Estimated by a model fitted to DFT

Ag (Fm-3m), Te migration by the vacancy mechanism, fcc, on Ag's site, paired with a vacancy of Ag; ML-predicted r2SCAN; migration barrier 0.6 eV
zircon-type HfO4Si (No. 141), interstitial tungsten diffusion, q = +3; estimated r2SCAN; migration barrier 1.07 eV
bulk 2H-Se2W (No. 194), interstitial antimony diffusion, q = +1; ML-estimated HSE06; migration barrier 1.13 eV
β-N4Si3 (No. 176), migration of the Se(N)–V(N) pair, q = +2; ML-estimated r2SCAN; migration barrier 5.05 eV
diamond-cubic Si (No. 227), interstitial gallium diffusion, q = -1; surrogate r2SCAN; migration barrier 0.89 eV
fluorite-type CaF2 (No. 225), migration of the Ba(Ca)–V(Ca) pair, q = -2; ML-HSE06; migration barrier 2.22 eV
fluorite-type NiSi2 (No. 225), migration of the Pd(Si)–V(Si) pair; estimated r2SCAN; migration barrier 1.77 eV
C (Fd-3m), Ba migration by the vacancy mechanism, diamond-cubic, on C's site, paired with a vacancy of C, charge +2; ML-r2SCAN; migration barrier 9.27 eV
tetragonal O2Zr (No. 137), interstitial aluminum diffusion, q = +3; ML-estimated r2SCAN; migration barrier 2.11 eV
InP (F-43m), Ru migration by the interstitial mechanism, zinc-blende, charge +2; ML-estimated r2SCAN; migration barrier 1.36 eV
wurtzite BeO (No. 186), interstitial ruthenium diffusion, q = +1; ML-HSE06; migration barrier 1.59 eV
zinc blende SZn (No. 216), migration of the N(S)–V(S) pair, q = 0; surrogate HSE06; migration barrier 2.52 eV
zinc blende GaSb (No. 216), migration of the Y(Ga)–V(Ga) pair, q = +3; ML-predicted r2SCAN; migration barrier 1.85 eV
Sc2O3 (Ia-3), C migration by the interstitial mechanism, bixbyite, charge 0; ML-r2SCAN; migration barrier 2.24 eV
garnet Al5O12Y3 (No. 230), interstitial tin diffusion, q = 0; estimated HSE06; migration barrier 0.7 eV
4H-CSi (No. 186), interstitial nitrogen diffusion, q = -3; ML-HSE06; migration barrier 2.5 eV